Estimates, from a fitted model

Columns: ML-estimated elastic constant C11 [GPa]; ML-estimated shear modulus [GPa]; ML-estimated melting point [K]; ML-estimated thermal conductivity [W/(m K)]
Ca19Sn3CO27, 186 62 2183 3.44
C0.98Co0.02O, 6.4 2.76 167 4.25
Ni0.2Cu0.8 (#225), 196 55 1212 185
K0.97Rb0.03In0.89Cl3, 26.8 7.2 603 0.67
F12 Fe2 Sr3, 89 28.0 1114 2.31
Ni2 Sn1, 218 49.5 1326 29.7
Ge1 O1, 95 32.5 1023 6.4
Co0.81Pd1.19Zn11 (#217), 170 44.8 958 36.4
C1 Gd1 Ge2 Ni2, 230 65 1512 13.5
Er1 F4 Na1, 126 33.6 1176 4.20
Mn4As, 145 51 1318 7.1
N2 O6 Zn1 (#205), 47.2 11.8 597 1.99
NaAsI6 (R-3), 15.8 5.3 462 0.61
Br2 Eu6 O15 Sr1, 154 40.4 1564 1.95
Fe0.9Ni0.1, 197 68 1644 54
Ce0.96Gd0.04, 27.5 13.0 814 8.4
Al2 Ge3 Mn3 O12, 286 85 1764 3.92
C3 W2 (#220), 716 284 2949 70
LaSeCl, 99 30.1 1585 1.45
Rb2CdBr4, 27.9 6.4 776 0.68
Nb1.27Mn1.73, 237 84 1753 6.8
Mn0.6Fe0.4, 173 76 1485 13.0
Br6 Hg7 N4 Sn1, 51 12.6 710 0.70
Li2HoSi2, 129 49.3 1518 21.7
Fe3 Ho3 O12 Sc2, 272 75 2017 4.50
Gd1 Ir3 P2, 331 91 2060 11.7
H3 Ni1 Rb1 (#194), 48.8 15.5 720 13.6
Cu2 Ga3 Mn1 Pt2, 161 36.4 1135 17.5
Mo2.55Mn0.45Sb7, 165 56 1350 3.34
AgI0.25Br0.75 (#225), 47.5 7.9 723 0.419
K3Ga3SbI3Cl18, 17.3 4.65 457 0.68
Al0.8Fe6.22Co0.1W0.88, 232 84 1564 10.9